At the ML-DFT-PBEsol level, ZnCuIrFe (I-4m2) shows a shear modulus of 66 GPa. At the ML-r2SCAN with HSE06 band edges level, Co on 6H-SiC(0001) (remark: this method failed a lab check) shows an electron barrier of 1.4 eV. At the ML-r2SCAN with HSE06 band edges level, a substitutional As impurity at the S site (As_S) in Zn35Sb2Se8S30 (R-3m) (in the growth environment that most promotes this defect) (remark: further charges may be stable) shows a formation energy with Fermi level in mid gap of 0.3 eV. At the ML-DFT (r2SCAN) level, TaGaO4 (001) (C2/m) (from the bulk band edges) shows an ionization energy of 7.4 eV. At the ML-r2SCAN+rVV10 level, ZnIO2F3 (10-10) (P63/m) shows a surface energy of 0.4 J/m2. At the ML-DFT-PBEsol level, MgNi2Ti3 (Fd-3m) shows a bulk modulus of 131 GPa. At the ML-r2SCAN+rVV10 level, NpPb3Na2S6 (C2/m) shows an estimated band gap of 1.2 eV. At the ML-DFT (r2SCAN) level, melt-quenched amorphous boron scandium oxide (Sc/(B+Sc) = 0.46) (remark: a learned potential made the glass) shows a static dielectric constant of 10. According to ML-DFT (r2SCAN), Ga2YGe (P4/mmm) has an energy of formation of -0.5 eV/atom. According to ML-r2SCAN+rVV10, ZrLiKTe3 (P21/m) has a mean lattice thermal conductivity with one isotope of each element at 300 K by the Boltzmann equation in r2SCAN of 1.2 W/(m K). According to ML-DFT (r2SCAN), Al2ZnSrS5 (102) (P21212) (from the bulk band edges) has an ionization energy of 6.5 eV. At the ML-DFT (r2SCAN) level, ordered Ba1.2Ca0.8Zn0.6Cd0.4O3 (Cmc21) (remark: without LO-TO splitting) shows a top optical phonon of 583 cm-1. At the ML-hybrid DFT (HSE06) level, CoCa3Sb2O9 (10-10) (P63/mmc) (from the bulk band edges) shows an ionization energy of 5.6 eV. At the ML-r2SCAN+rVV10 with HSE06 band edges level, the Cu2SiS3(010) (Cc)/ZnSnAs2(100) (I-42d) heterojunction, fit 2 shows a valence offset (film less substrate) of -0.5 eV. According to ML-r2SCAN with HSE06 band edges, a substitutional Li impurity at the Sr site (Li_Sr) in Mg2SrN2 (P-3m1) (in the growth environment that most promotes this defect) (remark: further charges may be stable) has a formation energy with Fermi level in mid gap of 1.3 eV. According to ML-DFT (r2SCAN), TaNb4Ge3 (I4/mcm) has a shear modulus of 103 GPa.